Estimates from a network trained on simulations for real and hypothetical materials (not first-principles results).

ML-r²SCAN run on monoclinic Au1 Ca4 Pd1 [C2/c] finished: elastic constant (C44) = 15.0 GPa
ML-r²SCAN run on tetragonal Au1 Cr1 Pd1 Ti1 [P4mm] finished: elastic constant (C44) = 82.2 GPa
ML-r²SCAN run on orthorhombic Rh9 Ru6 Tc2 [Pmma] finished: elastic constant (C44) = 191.7 GPa
ML-r2SCAN+rVV10 run on rhombohedral S8 Se1 Ti3 [R-3m] finished: elastic constant (C44) = 2.7 GPa
ML-r²SCAN run on ScTaRh2Sn2 [Pmn21] finished: elastic constant (C44) = 56.6 GPa
ML-r²SCAN run on monoclinic Ge1 Mg4 S6 [Cc] finished: elastic constant (C44) = 19.6 GPa
ML-r2SCAN+U run on tetragonal Fe1 O6 Re1 Zn2 [I4/mmm] finished: elastic constant (C44) = 56.0 GPa
ML-r2SCAN+rVV10 run on monoclinic Bi5 Ga4 [C2/m] finished: elastic constant (C44) = 16.4 GPa
ML-r²SCAN run on Sr2Nb4Ir5Au5 [Pmn21] finished: elastic constant (C44) = 49.8 GPa
ML-r²SCAN run on hexagonal C1 Mn1 Se1 Zr1 [P6₃mc] finished: elastic constant (C44) = 72.0 GPa
ML-r²SCAN run on Ca2FeSn4 [Amm2] finished: elastic constant (C44) = 21.1 GPa
ML-r²SCAN run on rhombohedral As4 Ir15 Si20 Te6 [R3m] finished: elastic constant (C44) = 56.4 GPa